# Estimates from a network trained on simulations for materials that may not exist (not calculations)

[ML-HSE06 with spin–orbit coupling] HgxCd1−xTe (x = 0.5625)/Hg0.5Mg0.5S0.25Te0.75 heterojunction, (001) orientation, at the in-plane lattice constant of InP: predicted Eg(Hg0.5Mg0.5S0.25Te0.75) = 1.0 eV
[ML-HSE06 with spin–orbit coupling] MgS1−xTex (x = 0.5625)/In0.375Ga0.625As0.75Sb0.25 heterojunction, (110) orientation, at the in-plane lattice constant of InP: predicted Eg(In0.375Ga0.625As0.75Sb0.25) = 0.45 eV
[ML-HSE06 with spin–orbit coupling] In0.3125Al0.6875As0.25P0.75/GaAs1−xSbx (x = 0.6875) heterojunction, (110) orientation, at the in-plane lattice constant of In0.49Ga0.51As: predicted Eg(GaAs0.3125Sb0.6875) = 0.7 eV
[ML-HSE06 with spin–orbit coupling] In0.9375Ga0.0625As0.5P0.4375Sb0.0625/AlxGa1−xSb (x = 0.1875) heterojunction, (001) orientation, at the in-plane lattice constant of AlSb: predicted Eg(Al0.1875Ga0.8125Sb) = 0.7 eV